# Properties predicted by machine learning (not simulated directly)

| formula | space group | theory | conduction-band effective mass [m0] |
|---|---|---|---|
| Li4MgMn3P4 | Pbam | ML-r²SCAN+rVV10 | 1.41 |
| Li4Cd2HgBr10 | P21 | ML-DFT-r2SCAN | 0.56 |
| Li5AlS4 | Pmmn | ML-DFT-r2SCAN | 0.54 |
| Al2VCl6 | Fddd | ML-r²SCAN+U+rVV10 | 2.72 |
| TiSnRuO6 | P4_2nm | ML-r²SCAN+U | 4.8 |
| CaThGe3O9 | R-3 | ML-DFT-r2SCAN | 0.44 |
| GaRhO3 | P6_3 | ML-r²SCAN+rVV10 | 1.40 |
| Ni16USi7O32 | P-43m | ML-r²SCAN+U | 10.9 |
| Rb2PtCl6 (rubidium hexachloroplatinate) | Fm-3m | ML-r²SCAN+rVV10 | 0.70 |
| Cs2LiNbAg6Sn3Se13 | P2_1/c | ML-r²SCAN+rVV10 | 1.01 |
| ScSAt | P2_1/m | ML-r²SCAN+rVV10 | 1.35 |
| Sn5O6 | P2_1/c | ML-r²SCAN+rVV10, without spin-orbit coupling, over all directions | 0.56 |
| Rb7Cd3Cl13 | I4/mcm | ML-r²SCAN+rVV10 | 0.56 |
| Cs2MnVCd2Br12 | C2/c | ML-r²SCAN+U+rVV10 | 7.0 |
| Li6IrCl8 | I4/mmm | ML-r²SCAN+U | 4.5 |
| Ag2CdGeTe4 | I-42m | ML-r²SCAN+rVV10 | 0.085 |
| TaTi7C3N15 | P1 | ML-r²SCAN, without spin-orbit coupling, over all directions | 1.44 |
| C26H20MnN10O4Mo2 | P-1 | ML-r²SCAN+rVV10 | 7.2 |
| MgZnSiO4 | I2_12_12_1 | ML-DFT-r2SCAN | 0.41 |
| Ba6Mg11Ga2O26 | P-3m1 | ML-r²SCAN+U | 1.20 |
| K2EuIO6 | Fm-3m | ML-DFT-r2SCAN | 5.1 |
| CsLiCaCl6 | P2/m | ML-r²SCAN+U+rVV10 | 5.2 |
| ordered CrSBr0.5Cl0.5 | Pmm2 | ML-r²SCAN+rVV10 | 0.67 |
| NaBi3Ge4O13 | P-1 | ML-DFT-r2SCAN | 1.11 |